a PtSe₂(0001) (P3̄m1)/BaGeF₆(112̄0) (R3̄m) Schottky contact was studied in ML-r2SCAN+rVV10 with HSE06 band edges (remark: this method failed a lab check), where its electron barrier equals 2.9 eV.
Within ML-r2SCAN, a Nb₃Sn/ZnO(0001̄) Schottky contact is found to have an interface energy of -1.5 J/m².
amorphous Si56Ca38Mo6 oxynitride with 45% N was studied in ML-r2SCAN+rVV10 (remark: a learned potential made the glass), where its formation energy equals -2.3 eV/atom.
Within ML-HSE06 with spin–orbit coupling, the junction between GaAsSb (50% Sb) and ZnSeTe (18.75% Te), strained to GaAs (001) (remark: this method failed a lab check) is found to have a hole barrier from the first layer into the second of 1.2 eV.
a WP₂(021) (Cmc2₁)/CsF(110) (Fm3̄m) Schottky contact was studied in ML-r2SCAN+rVV10 with HSE06 band edges (remark: this method failed a lab check), where its electron barrier equals 4.2 eV.
Within ML-r2SCAN, a CoMn/amorphous HfO₂ stack (remark: a learned potential made the glass) is found to have a unrelaxed work of separation of 2.4 J/m².
the monoclinic Y₂NiGeO₆ (010) surface (space group P2₁/c) (from the bulk band edges) was studied in ML-r2SCAN+U, where its ionization potential equals 6.6 eV.
Within ML-r2SCAN with HSE06's shift, amorphous Se-Zr (11 at.% Zr, balance Se) (remark: a learned potential made the glass; this method failed a lab check) is found to have a predicted Tauc gap of 1.4 eV.